Estimated by a model fitted to DFT

1. 4H-silicon carbide, complex of Ni at the C position and Zn at the C position: ML-predicted HSE06 (remark: shallow levels aren't counted) transition level above valence band (0/-1) 1.7 eV
2. β-Ga2O3 (C2/m), C on Ga's site next to Si on Ga's site: estimated HSE06 binding energy (positive if they attract) (between neutral defects) 0.33 eV
3. silicon (Fd-3m, cubic), Al hopping between interstitial positions, diamond-cubic, charge state 0: ML-estimated r²SCAN migration barrier 1.38 eV
4. alpha-quartz silica (P3_221, trigonal), complex of Fe in an interstitial position and H in an interstitial position: ML-predicted HSE06 binding energy (positive if they attract) (Fermi level at the conduction band's bottom) 0.46 eV
5. α-alumina (R-3c, rhombohedral), complex of Sc at the Al position and a vacant O site: surrogate HSE06 binding energy (positive if they attract) (Sc_Al(0) + v_O(0) → Sc_Al–v_O(0)) 0.56 eV
6. rutile SnO2 (P42/mnm), interstitial H next to interstitial N: ML-HSE06 (remark: shallow levels aren't counted) transition level above valence band (+4/+3) 0.06 eV
7. C (Fd-3m), vanadium migration by the interstitial mechanism, diamond-cubic, charge +2: ML-estimated r²SCAN migration barrier 2.34 eV
8. 2H-MoS2 (P63/mmc), Li on Mo's site next to Sn on Mo's site: ML-HSE06 binding energy (positive if they attract) (Fermi level at mid-gap) 0.47 eV
9. c-indium oxide, complex of Se at the O position and a vacant In site: surrogate HSE06 (remark: shallow levels aren't counted) transition level above valence band (+3/+1) 1.63 eV
10. monoclinic ZrO2 (P21/c), Mg on Zr's site next to Y on Zr's site: estimated HSE06 binding energy (positive if they attract) (between neutral defects) 0.94 eV
11. ceria (CeO2), complex of Be at the Ce position and Sr at the Ce position: estimated HSE06 (remark: shallow levels aren't counted) transition level below conduction band (0/-1) 2.46 eV
12. IGZO (P2/m, monoclinic), complex of Sc at the Zn position and Te at the O position, alloy with ordered site occupancy: ML-predicted HSE06 binding energy (positive if they attract) (Sc_Zn(+1) + Te_O(+4) → Sc_Zn–Te_O(+5)) -1.06 eV
13. wurtzite zinc oxide (P6_3mc, hexagonal), complex of Ga at the Zn position and Y at the Zn position: estimated HSE06 binding energy (positive if they attract) (Fermi level at the conduction band's bottom) -0.43 eV
14. periclase (magnesium oxide), complex of Li at the Mg position and S at the O position: ML-HSE06 binding energy (positive if they attract) (Li_Mg(+1) + S_O(+4) → Li_Mg–S_O(+5)) 3.19 eV
15. ZB gallium arsenide, complex of Be at the Ga position and Nb at the Ga position: ML-HSE06 binding energy (positive if they attract) (between neutral defects) 1.03 eV
16. w-aluminum nitride, complex of As at the N position and Cl at the N position: ML-HSE06 binding energy (positive if they attract) (As_N(0) + Cl_N(0) → As_N–Cl_N(0)) 0.3 eV
17. zircon-type ZrSiO4, complex of Mo at the Zr position and Be in an interstitial position: estimated HSE06 binding energy (positive if they attract) (Mo_Zr(0) + Be_i(0) → Mo_Zr–Be_i(0)) 1.32 eV
18. cubic yttrium oxide (Ia-3, cubic), complex of Ge at the Y position and Sr at the Y position: ML-predicted HSE06 (remark: shallow levels aren't counted) transition level above valence band (0/-2) 3.94 eV
19. 2H-WS2 (P63/mmc), B on W's site next to Cl on S's site: estimated HSE06 binding energy (positive if they attract) (B_W(-2) + Cl_S(0) → B_W–Cl_S(-2)) 1.89 eV
20. BN (F-43m), Mg on B's site next to interstitial Mn: ML-HSE06 binding energy (positive if they attract) (between neutral defects) 5.06 eV
21. hafnon (hafnium silicate), complex of Lu at the Si position and F in an interstitial position: surrogate HSE06 (remark: shallow levels aren't counted) transition level above valence band (+2/+1) 0.23 eV
22. baddeleyite-type hafnium oxide, complex of Sn at the Hf position and N in an interstitial position: ML-predicted HSE06 (remark: shallow levels aren't counted) transition level above valence band (+1/-1) 2.56 eV
23. tetragonal SrTiO3 (I4/mcm), Fe on Sr's site next to Mo on Sr's site: estimated HSE06 (remark: shallow levels aren't counted) transition level above valence band (-1/-2) 3.33 eV
24. HfZrO4 (Pc), Al on Hf's site next to interstitial Co, an ordered alloy: ML-predicted HSE06 (remark: shallow levels aren't counted) transition level below conduction band (+4/+3) 5 eV
25. titanium dioxide (I4_1/amd, tetragonal), Pd hopping between interstitial positions, anatase, charge state 0: estimated HSE06 migration barrier 0.76 eV
26. gallium phosphide (F-43m, cubic), vanadium hopping between interstitial positions, zinc-blende, charge state +3: ML-predicted HSE06 migration barrier 1.48 eV
27. α-calcium fluoride, complex of Na at the Ca position and Si at the Ca position: ML-HSE06 (remark: shallow levels aren't counted) transition level above valence band (+2/+1) 0.75 eV
28. hexagonal lanthanum oxide, complex of Al at the La position and Te at the O position: ML-estimated HSE06 binding energy (positive if they attract) (Fermi level at mid-gap) 1.29 eV
29. zinc telluride (F-43m, cubic), complex of Li at the Zn position and H in an interstitial position: estimated HSE06 binding energy (positive if they attract) (Fermi level at the conduction band's bottom) -0.29 eV
30. disilicon dinitride oxide (Cmc2_1, orthorhombic), complex of Lu at the Si position and Sc at the Si position: estimated HSE06 (remark: shallow levels aren't counted) transition level above valence band (0/-1) 1.24 eV
31. hexagonal gallium nitride, complex of Ca at the Ga position and Cl in an interstitial position: estimated HSE06 binding energy (positive if they attract) (Ca_Ga(0) + Cl_i(+1) → Ca_Ga–Cl_i(+1)) 0.8 eV
32. zinc sulfide (F-43m, cubic), Ti hopping between interstitial positions, zinc-blende, charge state +1: surrogate HSE06 migration barrier 1.34 eV